Calculated results with some random noise added

Within approximate DFT-HSE06, Si_Hf-In_Hf in m-hafnium(IV) oxide is found to have a (0/-) charge transition level above the VBM of 1.01 eV.